Surrogate-model predictions for real and hypothetical materials (not calculations):

[ML-HSE06 + spin-orbit coupling] Al0.625Ga0.375N/In0.1875Ga0.8125N interface, pseudomorphic on Al0.625Ga0.375N(10−10) (remark: this method failed a lab check): hole barrier from the first layer into the second = -0.8 eV
[ML-HSE06 + spin-orbit coupling] InAs/In0.1875Ga0.8125As0.1875Sb0.8125 on InAs(001) (remark: this method failed a lab check): hole barrier from the first layer into the second = -0.5 eV
[ML-HSE06 + spin-orbit coupling] InAs0.5P0.5/MgS0.375Se0.625 interface, pseudomorphic on InP(110) (remark: this method failed a lab check): hole barrier from the first layer into the second = 1.9 eV
[ML-HSE06 + spin-orbit coupling] In0.5Ga0.5As/Al0.625Ga0.375As on InP(001) (remark: this method failed a lab check): hole barrier from the first layer into the second = 0.2 eV
[ML-HSE06 + spin-orbit coupling] InAs0.625P0.375/Al0.5Ga0.5As0.1875Sb0.8125 interface, pseudomorphic on In0.625Al0.375P(110) (remark: this method failed a lab check): hole barrier from the first layer into the second = -0.6 eV
[ML-HSE06 + spin-orbit coupling] GaSb/In0.625Al0.375Sb on InAs0.3125Sb0.6875(110) (remark: this method failed a lab check): hole barrier from the first layer into the second = 0.3 eV
[ML-HSE06 + spin-orbit coupling] AlAs0.875P0.125/In0.4375Ga0.5625As0.8125P0.1875 interface, pseudomorphic on GaAs(001) (remark: this method failed a lab check): hole barrier from the first layer into the second = -0.7 eV
[ML-HSE06 + spin-orbit coupling] GaAs0.9375Sb0.0625/GaSb interface, pseudomorphic on InAs(001) (remark: this method failed a lab check): hole barrier from the first layer into the second = -0.2 eV
[ML-HSE06 + spin-orbit coupling] InAs0.3125P0.6875/Al0.375Ga0.625As0.4375Sb0.5625 on In0.6875Ga0.3125As(001) (remark: this method failed a lab check): hole barrier from the first layer into the second = -0.5 eV
[ML-HSE06 + spin-orbit coupling] In0.3125Ga0.6875Sb/Al0.25Ga0.75Sb interface, pseudomorphic on In0.4375Al0.5625Sb(001) (remark: this method failed a lab check): hole barrier from the first layer into the second = 0.0 eV
[ML-HSE06 + spin-orbit coupling] GaP0.375Sb0.625/Ga0.6875Al0.3125As0.5625P0.4375 on InP(001) (remark: this method failed a lab check): hole barrier from the first layer into the second = 0.5 eV
[ML-HSE06 + spin-orbit coupling] In0.1875Al0.0625Ga0.75As/In0.25Al0.5625Ga0.1875As interface, pseudomorphic on GaAs(001) (remark: this method failed a lab check): hole barrier from the first layer into the second = 0.3 eV
[ML-HSE06 + spin-orbit coupling] In0.125Ga0.875As0.5625Sb0.4375/MgS interface, pseudomorphic on GaP(001) (remark: this method failed a lab check): hole barrier from the first layer into the second = 2.5 eV
[ML-HSE06 + spin-orbit coupling] Si0.0625Ge0.9375/AlP interface, pseudomorphic on AlP(110) (remark: this method failed a lab check): hole barrier from the first layer into the second = 1.9 eV
[ML-HSE06 + spin-orbit coupling] In0.8125Ga0.1875As0.6875P0.3125/InAs0.4375P0.5625 interface, pseudomorphic on InP(001) (remark: this method failed a lab check): hole barrier from the first layer into the second = 0.1 eV
[ML-HSE06 + spin-orbit coupling] InAs/Hg0.3125Cd0.6875S0.5625Se0.4375 on InAs(001) (remark: this method failed a lab check): hole barrier from the first layer into the second = 0.7 eV
[ML-HSE06 + spin-orbit coupling] In0.5Ga0.5P/MgS0.8125Se0.125Te0.0625 interface, pseudomorphic on GaAs(001) (remark: this method failed a lab check): hole barrier from the first layer into the second = 1.2 eV
[ML-HSE06 + spin-orbit coupling] In0.5Ga0.5As0.8125P0.1875/In0.25Ga0.75As interface, pseudomorphic on InP(001) (remark: this method failed a lab check): hole barrier from the first layer into the second = -0.1 eV
[ML-HSE06 + spin-orbit coupling] Al0.125Ga0.875As/In0.375Al0.375Ga0.25P interface, pseudomorphic on GaAs(001) (remark: this method failed a lab check): hole barrier from the first layer into the second = 0.6 eV
[ML-HSE06 + spin-orbit coupling] Al0.75Ga0.25As/GaAs interface, pseudomorphic on InP(001) (remark: this method failed a lab check): hole barrier from the first layer into the second = -0.4 eV
[ML-HSE06 + spin-orbit coupling] In0.1875Ga0.8125As0.25Sb0.75/GaP0.625Sb0.375 on GaSb(001) (remark: this method failed a lab check): hole barrier from the first layer into the second = 0.0 eV
[ML-HSE06 + spin-orbit coupling] In0.625Al0.375As0.6875P0.3125/In0.1875Al0.8125As0.625Sb0.375 interface, pseudomorphic on InAs0.125P0.875(001) (remark: this method failed a lab check): hole barrier from the first layer into the second = -0.3 eV
[ML-HSE06 + spin-orbit coupling] In0.25Al0.75N/In0.125Ga0.875N interface, pseudomorphic on AlN(0001) (remark: this method failed a lab check): hole barrier from the first layer into the second = -0.4 eV
[ML-HSE06 + spin-orbit coupling] Al0.625Ga0.375As0.125P0.875/GaAs0.8125Sb0.1875 on AlAs(001) (remark: this method failed a lab check): hole barrier from the first layer into the second = -0.9 eV
[ML-HSE06 + spin-orbit coupling] Al0.5625Ga0.4375As0.6875P0.3125/AlAs0.5Sb0.5 interface, pseudomorphic on AlSb(110) (remark: this method failed a lab check): hole barrier from the first layer into the second = 0.0 eV
[ML-HSE06 + spin-orbit coupling] MgS0.25Se0.625Te0.125/In0.3125Al0.25Ga0.4375As interface, pseudomorphic on InP(001) (remark: this method failed a lab check): hole barrier from the first layer into the second = -1.4 eV
[ML-HSE06 + spin-orbit coupling] Al0.0625Ga0.9375As0.5625Sb0.4375/Al0.625Ga0.375As0.4375Sb0.5625 on Si(001) (remark: this method failed a lab check): hole barrier from the first layer into the second = 0.1 eV
[ML-HSE06 + spin-orbit coupling] Hg0.125Mg0.875S/AlAs0.5625P0.4375 interface, pseudomorphic on GaP(110) (remark: this method failed a lab check): hole barrier from the first layer into the second = -1.5 eV
[ML-HSE06 + spin-orbit coupling] GaAs0.3125Sb0.6875/InAs interface, pseudomorphic on InP(001) (remark: this method failed a lab check): hole barrier from the first layer into the second = 0.4 eV
[ML-HSE06 + spin-orbit coupling] In0.0625Al0.9375As0.3125P0.6875/Al0.375Ga0.625As0.6875Sb0.3125 on GaP(110) (remark: this method failed a lab check): hole barrier from the first layer into the second = -1.3 eV
[ML-HSE06 + spin-orbit coupling] In0.3125Ga0.6875N/Cd0.125Zn0.875O interface, pseudomorphic on GaN(10−10) (remark: this method failed a lab check): hole barrier from the first layer into the second = 0.2 eV
[ML-HSE06 + spin-orbit coupling] InSb/In0.875Ga0.125As0.875Sb0.125 interface, pseudomorphic on InAs(001) (remark: this method failed a lab check): hole barrier from the first layer into the second = 0.8 eV